{"compound": "triclinic Sm5Fe9H5O24", "space_group": "#1", "method": "ML-r2SCAN+U and HSE06", "high-frequency dielectric constant": 4.7}
{"compound": "Ti5In4Ga", "space_group": "P4/mmm", "system": "(105) surface", "method": "ML-r2SCAN", "electron work function [eV]": 4.3}